Machine-learning estimates, not calculations

diamond-cubic elemental silicon in Fd-3m, migration of the Al interstitial, charge state +3
functional: estimated r²SCAN
migration barrier: 1.02 eV

zinc-blende cadmium(II) telluride in F-43m, W–vacancy pair moving on the Cd sublattice, charge state -1
functional: ML-r²SCAN
migration barrier: 1.66 eV

rutile titania in P42/mnm, migration of the Zr interstitial, charge state +2
functional: ML-estimated HSE06
migration barrier: 1.66 eV

NiSi in Pnma, Pd migration by the vacancy mechanism, orthorhombic, on Si's site, paired with a vacancy of Si
functional: ML-predicted r²SCAN
migration barrier: 1.75 eV

β-gallia in C2/m, migration of the Fe interstitial, charge state +1
functional: ML-predicted r²SCAN
migration barrier: 0.15 eV

zinc-blende gallium(III) phosphide in F-43m, migration of the W interstitial, charge state +1
functional: ML-estimated HSE06
migration barrier: 1.38 eV

WS2 in P63/mmc, Si migration by the interstitial mechanism, bulk 2H, charge +2
functional: surrogate r²SCAN
migration barrier: 1.31 eV

3C-carborundum in F-43m, Sc–vacancy pair moving on the C sublattice, charge state +1
functional: surrogate HSE06
migration barrier: 6.42 eV

corundum aluminium oxide in R-3c, Re–vacancy pair moving on the Al sublattice, charge state +1
functional: ML-predicted HSE06
migration barrier: 3.02 eV

polar orthorhombic hafnium dioxide in Pca21, Cd–vacancy pair moving on the Hf sublattice, charge state -6
functional: ML-r²SCAN
migration barrier: 2.36 eV

zinc-blende ZnSe in F-43m, migration of the Co interstitial, charge state +1
functional: ML-predicted r²SCAN
migration barrier: 0.44 eV

In2O3 in Ia-3, Ta migration by the interstitial mechanism, bixbyite, charge +4
functional: ML-estimated r²SCAN
migration barrier: 1.81 eV